# Values estimated by a neural network

formula; symmetry; method; quasi-static Q_LSPR (−ε_1/ε_2) at 633 nm
TiPd₅Cu₂; #139; ML-r2SCAN; 0.2